compound  theory  remark  result
amorphous SiO2-Al2O3-SrO (15.6 mol% Al2O3 and 10.4 mol% SrO, balance SiO2)  ML-r²SCAN  a learned potential made the glass  predicted gap with tail states 4.59 eV
amorphous As10Ga9Ge36S18Te27  ML-HSE06  a learned potential made the glass  predicted bandgap without tail states 1.55 eV